Surrogate-model predictions

1. polar orthorhombic HfO2 (Pca21), In_Hf substitution paired with niobium substituting for hafnium: estimated HSE06 binding energy with the Fermi level at the conduction band's bottom -0.43 eV
2. Ga2O3 (C2/m), W migration by the interstitial mechanism, β-phase, charge +2: surrogate HSE06 migration barrier 1.34 eV
3. α-Al2O3, Te on the O sublattice and the O vacancy side by side: ML-HSE06 binding energy of the pair in charge state +4 0.21 eV
4. 4H-SiC (P63mc), Ru on Si's site next to interstitial O: surrogate HSE06 (remark: shallow levels aren't counted) ε(+2/+1) − E_V 0.77 eV
5. monoclinic ZrO2, Mg_Zr-N_i complex: surrogate HSE06 energy gain upon Mg_Zr(-2) + N_i(-1) → Mg_Zr–N_i(-3) -0.04 eV
6. anatase TiO2, complex of substitutional molybdenum on the titanium sublattice and a nickel interstitial: ML-HSE06 binding energy (positive if they attract) (Fermi level at the conduction band's bottom) 0.19 eV
7. hexagonal BN, 1NN complex of a single Cl atom replacing N with the Se_N substitutional defect: surrogate HSE06 charge-conserving binding energy for Cl_N(0) + Se_N(+1) → Cl_N–Se_N(+1) 0.47 eV
8. wurtzite GaN, Se atom occupying a N site paired with the N vacancy: ML-estimated HSE06 (remark: shallow levels aren't counted) transition level for +2/+1 relative to the VBM 2.4 eV
9. quartz (SiO2) (P3221), Si monovacancy next to a single Al atom replacing Si: ML-HSE06 (remark: shallow levels aren't counted) transition level above valence band (-2/-3) 5.5 eV
10. hafnon (HfSiO4), Fe_Hf-S_O complex: ML-HSE06 (remark: shallow levels aren't counted) transition level below conduction band (+4/+3) 6.62 eV
11. zinc-blende GaAs (F-43m), O interstitial beside Sr on the Ga site: ML-predicted HSE06 neutral complex dissociation energy 0.43 eV
12. Si-I, pair made of a substitutional Se atom and interstitial vanadium: surrogate HSE06 complex binding energy for Se_Si⁺ + vanadiumᵢ⁺ ⇌ (Se_Si–vanadiumᵢ)²⁺ (> 0 is attractive) 0.45 eV
13. crystalline InGaZnO4, with Ga and Zn ordered in rows, mobile interstitial Al with charge +1: ML-predicted HSE06 energy barrier for diffusion (excluding formation) 1.27 eV
14. wurtzite AlN, Be substituting for Al next to the Sb_Al substitutional defect: estimated HSE06 binding energy (attraction positive) for Be_Al(-1) + Sb_Al(+2) → Be_Al–Sb_Al(+1) 1.25 eV
15. CuAu-I ordered InGaAs2, single Al atom replacing Ga as a nearest neighbour of a single Na atom replacing In, an ordered alloy: ML-HSE06 (remark: shallow levels aren't counted) CBM-referenced depth of ε(-1/-2) 0.41 eV